To the reader: each result here is what a machine-learned model estimates the named functional would give, not a calculation or measurement. Some random noise has been added.

In estimated HSE06, the binding energy associated with the nearest-neighbour configuration of an interstitial Mn atom and vanadium on the Zn sublattice in wurtzite ZnO (remark: all defects neutral) is 2.04 eV.
With exchange and correlation described by estimated HSE06, the pair binding energy (neutral charge states, negative if unbound) for the nearest-neighbour pair of Au at an interstitial site and Ag substituting for Si in Si2N2O (Cmc21) is 2.33 eV.
The estimated r2SCAN prediction for the segregation energy per dopant atom of the Te-on-Si substitution at the interface of Si3Ge(001) with an overlayer of amorphous Ga2O3 (remark: an idealized interface; a learned potential made the glass) is -1.1 eV.
In the estimated r2SCAN+rVV10 description of the interface between Nb(110) and MgF2(101) (rutile structure) containing 13.1 atoms of S per square nanometre (remark: this method failed a lab check: a work of adhesion's change between two substrates), the film-substrate work of separation (including relaxation, with the impurity remaining on the surface where it is more stable) is about 0.5 J/m2.
Result for the nearest-neighbour configuration of a single P atom replacing La and one Pd atom in place of a host La atom in LaAlO3 (R-3c), estimated HSE06 level, neutral complex binding energy: 1.40 eV.
Result for the Sr(111)/N-ended ε-Fe2N-type Ta2N(-12-11) interface with 3.9e14 atoms/cm² of Al (remark: this method has passed no lab check, and failed one on pairs that react), estimated r2SCAN+rVV10 level, film-substrate work of separation (including relaxation, with the impurity remaining on the surface where it is more stable): 2.00 J/m².
Modelling Te substituting for S and one Li atom adsorbed on the sheet in adjacent positions in the monolayer WS2 lattice (remark: all defects neutral) with estimated HSE06, one finds that the defect-pair binding energy is 0.0 eV.
Using estimated HSE06, we find that the pair binding energy (neutral charge states, negative if unbound) for a pair of adjacent defects in rhombohedral LaAlO3 comprising an extra Mo atom between lattice sites and the N-on-O substitution is 4.2 eV.
For the interface segregation energy (lowest-energy interface site minus semiconductor bulk site) of interstitial Nb at the interface of amorphous Sc0.9Hf0.1O1.55 on Si(001) (remark: an idealized interface; a learned potential made the glass), estimated r2SCAN yields about 0.3 eV.
With exchange and correlation described by estimated HSE06, the neutral-state binding energy for the As monovacancy paired with one N atom in place of a host As atom at nearest-neighbour distance in In0.5Ga0.5As, with In and Ga in alternate (001) planes (the real alloy is mostly random) is about 0.7 eV.
Estimated r2SCAN puts the interface segregation energy (lowest-energy interface site minus semiconductor bulk site) for the Ru_i defect at the Au/SiGe(110) interface (remark: an idealized interface) at about -1.1 eV.
Entry for Pd(111) on Ti-ended aluminium diboride-type TiB2(0001) with C impurities at 1.3e15 cm⁻² trapped beneath the film (remark: not checked against measurements): estimated r2SCAN work of adhesion (energy per area to part the interface into relaxed surfaces, leaving the impurity where the energy is lower) = 2.47 J/m2.
Applied to the Sc(0001)/VB(111) (CrB structure) interface after the addition of N at 9.2 atoms per nm² (remark: this method has passed no lab check, and failed one on pairs that react), estimated r2SCAN+rVV10 gives the interfacial work of separation as 2.7 J/m2.
